Neural-network predictions for real and hypothetical materials (not first-principles results)

Task: estimate the ML-r2SCAN+U, with HSE06's ε∞ result for LaNaO3 [R-3, #148].
Answer: low-frequency dielectric constant 12

Q: What does ML-r2SCAN+rVV10 give for Sb2Se3 (100)/TaN (11-20) (P-62m) (remark: this method failed a lab check)?
A: The work of separation is 0.4 J/m2.

Q: What does ML-r2SCAN+rVV10 give for the TaN (110)/ML MoS2 junction?
A: The work per unit area to rigidly separate the interface is 1.7 J/m2.

Task: estimate the ML-DFT (r2SCAN) result for ScNb [Immm, #71].
Answer: estimated energy band gap 0.0 eV

Q: What does ML-r2SCAN with HSE06 band edges give for AlGaN2 (000-1) with a Hf2Si overlayer (remark: this method failed a lab check)?
A: The electron barrier height is 1.5 eV.

Q: What does ML-r2SCAN+rVV10 give for the Co5Pd6S2 (1 1 0) surface [P4332, #212]?
A: The workfunction is 4.8 eV.

Q: What does ML-r2SCAN+rVV10 give for Cs2K4I3Cl3 [Cc, #9]?
A: The mh* is 5 m_e.

Q: What does ML-r2SCAN+rVV10 give for the Bi16Te9Se3S12 (2 0 -1) surface [Cm, #8]?
A: The γ_surf is 0.3 J/m2.

Q: What does ML-DFT (r2SCAN) give for a crystalline RuOs gate on a-HfO2 (remark: a learned potential made the glass; this method failed a lab check)?
A: The Φm,eff is 4.6 eV.

Q: What does ML-r2SCAN+rVV10 give for CuNb2Se6 [C2/m, #12]?
A: The ΔEf is -0.7 eV per atom.

Q: What does ML-r2SCAN with HSE06 band edges give for Ni on V's site in LaV2O6(IO3) [Pbcm] (remark: further charges may be stable)?
A: The (0/+) charge transition level above the VBM is 1.5 eV.

Q: What does ML-hybrid DFT (HSE06) give for a Sr monovacancy in Sr5Ca4Ge3N10 [Pc, #7] (remark: further charges may be stable)?
A: The (0/+) charge transition level above the VBM is 0.5 eV.

Task: estimate the ML-r2SCAN with HSE06 band edges result for the H interstitial in YSc3S6 [P21/m, #11] (optimal growth conditions for forming the defect) (remark: further charges may be stable).
Answer: defect formation energy at mid-gap 0.9 eV

Q: What does ML-r2SCAN with HSE06 band edges give for La replacing Y in yttrium(III) oxide [P-3m1, #164] (optimal growth conditions for forming the defect) (remark: further charges may be stable)?
A: The defect formation energy at mid-gap is 1.2 eV.

Q: What does ML-DFT (r2SCAN) give for the N_S + S_N antisite pair in Ca4P6N12S [I-43m, #217] (charge: 0)?
A: The total energy change on exchanging the positions of two nearby atoms is 4.4 eV.

Q: What does ML-hybrid DFT (HSE06) give for the scandium mononitride (1 2 0) surface [P41, #76] (from the bulk band edges)?
A: The E_vac − E_VBM is 3.9 eV.

Q: What does ML-r2SCAN+rVV10 give for KCeLu2Tl2Se6 [P1, #1]?
A: The mh* is 19 m_e.

Task: estimate the ML-r2SCAN+rVV10 with HSE06 band edges result for a film of Ag (100) on Se (10-10) (remark: this method failed a lab check).
Answer: electron barrier height 0.7 eV

Task: estimate the ML-DFT (r2SCAN) result for Sc5Zn6Zr [C2221, #20].
Answer: Drude plasma energy ħΩ_p 3.0 eV

Task: estimate the ML-r2SCAN+rVV10 result for a-Y23Ge5Se60S12 (remark: a learned potential made the glass).
Answer: density (d) 4.7 g cm⁻³

Task: estimate the ML-r2SCAN with HSE06 band edges result for NbIr on Si(001), with segregated Sb (remark: this method failed a lab check).
Answer: electron barrier height 0.4 eV

Q: What does ML-r2SCAN+rVV10 give for ZnSe (110)/AlGa3N4 (010) [wurtzite (11-20)] (remark: this method failed a lab check)?
A: The work of separation is 0.7 J/m2.

Q: What does ML-r2SCAN+rVV10 give for the MgIn2SnSb4 (1 0 2) surface [I-42m, #121] (from the bulk band edges)?
A: The E_vac − E_VBM is 4.9 eV.

Q: What does ML-DFT (r2SCAN) give for amorphous SiO2/HfO2 with a mixed-oxide dipole layer (75% In, 25% Ca) (remark: a learned potential made the glass; this method failed a lab check; the HfO2 is largely crystalline)?
A: The ΔVth is -0.40 V.